ML-r2SCAN predicts that the largely disordered La3Cu–zirconia interface (remark: a learned potential made the glass; this method failed a lab check) has an EWF of 3.5 eV.
ML-r2SCAN predicts that the PdV–hafnium oxide interface (remark: a learned potential made the glass; this method failed a lab check) has an EWF of 4.1 eV.
ML-r2SCAN predicts that the crystalline PbC–silica interface (remark: a learned potential made the glass; this method failed a lab check) has an EWF of 3.8 eV.
ML-r2SCAN gives the In3Al–alumina interface (remark: a learned potential made the glass; this method failed a lab check) an EWF of 3.9 eV.
ML-r2SCAN predicts that Al3Ru on amorphous SiO2 (remark: a learned potential made the glass; this method failed a lab check) has an EWF of 3.9 eV.
ML-r2SCAN gives the crystalline Pd3Zr–zirconia interface (remark: a learned potential made the glass; this method failed a lab check) an EWF of 4.0 eV.
ML-r2SCAN gives TiHf on amorphous Al2O3 (remark: a learned potential made the glass; this method failed a lab check) an EWF of 3.7 eV.
ML-r2SCAN gives crystalline IrPt on amorphous SiO2 (remark: a learned potential made the glass; this method failed a lab check) an EWF of 5.3 eV.
ML-r2SCAN gives crystalline TiW on amorphous HfSiO4 (remark: a learned potential made the glass; this method failed a lab check) an EWF of 4.1 eV.
ML-r2SCAN predicts that Hf3Sc on amorphous SiO2 (remark: a learned potential made the glass; this method failed a lab check) has an EWF of 3.5 eV.
ML-r2SCAN gives the Ni3Tl–silica interface (remark: a learned potential made the glass; this method failed a lab check) an EWF of 4.0 eV.
ML-r2SCAN predicts that the crystalline Nb3HfN4–zirconia interface, with 2 O/nm² at the interface (remark: a learned potential made the glass; this method failed a lab check) has an EWF of 4.1 eV.
ML-r2SCAN predicts that the Ru3Pt–silica interface (remark: a learned potential made the glass; this method failed a lab check) has an EWF of 4.6 eV.
ML-r2SCAN predicts that the crystalline Cr3Mn–hafnium silicate interface, with 7 O/nm² at the interface (remark: a learned potential made the glass; this method failed a lab check) has an EWF of 5.1 eV.
ML-r2SCAN predicts that the largely disordered BaLa–hafnium oxide interface (remark: a learned potential made the glass; this method failed a lab check) has an EWF of 3.3 eV.
ML-r2SCAN gives crystalline W3TiN4 on amorphous SiO2 (remark: a learned potential made the glass; this method failed a lab check) an EWF of 4.9 eV.
ML-r2SCAN predicts that the Ti3Ir–silica interface (remark: a learned potential made the glass; this method failed a lab check) has an EWF of 3.7 eV.
ML-r2SCAN predicts that the W3Ta–silica interface (remark: a learned potential made the glass; this method failed a lab check) has an EWF of 4.1 eV.
ML-r2SCAN gives the LaZr–alumina interface, with 4.5 O/nm² at the interface (remark: a learned potential made the glass; this method failed a lab check) an EWF of 3.2 eV.
ML-r2SCAN predicts that the largely disordered Au3Ti–silica interface (remark: a learned potential made the glass; this method failed a lab check) has an EWF of 4.3 eV.
ML-r2SCAN predicts that the WMo–hafnium oxide interface (remark: a learned potential made the glass; this method failed a lab check) has an EWF of 3.9 eV.
ML-r2SCAN predicts that Tl3Pt on amorphous HfO2 (remark: a learned potential made the glass; this method failed a lab check) has an EWF of 3.9 eV.
ML-r2SCAN predicts that the calcium monosilicide–hafnium oxide interface (remark: a learned potential made the glass; this method failed a lab check) has an EWF of 3.3 eV.
ML-r2SCAN predicts that the crystalline Zr3AlC4–hafnium oxide interface, with 4.5 O/nm² at the interface (remark: a learned potential made the glass; this method failed a lab check) has an EWF of 3.5 eV.